Wherever a method is named below, the value is a machine-learned estimate of what it would give, not a calculation or measurement. Some random noise has been added.

For reference, the ML-estimated r2SCAN meta-GGA interfacial dopant segregation energy for one oxygen atom in an interstitial position at the plane of contact between RhTe₂ and Ge(110) (remark: an idealized interface) is about -0.17 eV.
What does ML-estimated HSE06 hybrid DFT give for the binding energy (positive = bound) for neutral defects of Fe on Ti's site next to P on O's site in rutile TiO2 (P42/mnm)? about 3.31 eV.
At the ML-estimated r2SCAN meta-GGA level, the relaxed work of separation for ZnGa₂O₄(001) coated with Rh(001), with 8.7 atoms of phosphorus per square nanometre at the boundary (remark: not checked against measurements) is about 0.5 J m-2.
Q: What is the ML-estimated HSE06 hybrid DFT binding energy (positive if they attract) (between neutral defects) for the complex formed by cobalt at the gallium position and tin at the gallium position in gallium mononitride? A: 1.1 eV.
[ML-estimated HSE06 hybrid DFT] The neutral-interstitial binding energy for Si containing a single zirconium interstitial attached to the Bi4V complex is 0.66 eV.
The ML-estimated HSE06 hybrid DFT value of the binding energy (positive if they attract) (between neutral defects) for substitutional Ba on the Al site paired with a Mo interstitial defect in rhombohedral perovskite AlLaO3 is 4.55 eV.
The ML-estimated HSE06 hybrid DFT result for the E_bind (neutral defects, energy released on pairing) of the sulfur-niobium pair (S_O–Nb_Hf) in m-hafnia is -0.2 eV.
Note that the ML-estimated r2SCAN meta-GGA bulk-to-interface segregation energy for germanium on the Si sublattice located at the Si(110)/Hf₄CuSi₄ (relaxed from COD 7213544) boundary (remark: an idealized interface) is about -0.2 eV.
Modelling the Zn_Si substitutional defect at the interface of Si(001) with an overlayer of AuCu₃ (relaxed from COD 9013496) (remark: an idealized interface) with ML-estimated r2SCAN meta-GGA, one finds that the segregation energy per dopant atom is about -2.1 eV.
The predicted relaxed interfacial work of separation for an overlayer of Ru(0001) on Zr-ended CaZrO₃(010) with boron at 0.67 monolayer coverage at the buried interface (remark: this method failed a lab check: a work of adhesion's change between two substrates), using ML-estimated r²SCAN+rVV10, is about 3.0 J m-2.
The entry for a Cl–Cr defect pair (Cl(N)–Cr(i)) in aluminium nitride records the ML-estimated HSE06 hybrid DFT binding energy (positive if they attract) (between neutral defects) as about 0.1 eV.
In ML-estimated HSE06 hybrid DFT, the association energy (neutral defects, positive = bound) associated with C on O's site next to interstitial Zr in monoclinic ZrO2 (P21/c) is 5.3 eV.
For the Eb for neutral pair from neutral constituents (positive if bound) of a defect pair of a hydrogen dopant on an oxygen site and interstitial vanadium in anatase titanium dioxide, ML-estimated HSE06 hybrid DFT yields about 1.3 eV.
The relaxed work of separation obtained with ML-estimated r²SCAN+rVV10 for TaSi₂(112̄1) covered first with nitrogen at 1.40 monolayer coverage and then with Pb(001) (remark: this method has passed no lab check, and failed one on pairs that react) is about 0.5 J m-2.
If ML-estimated HSE06 hybrid DFT is used for Br on O's site next to Sn on Ga's site in β-Ga2O3 (C2/m), the resulting E_bind (neutral pair from neutral constituents, positive = bound) is -0.3 eV.
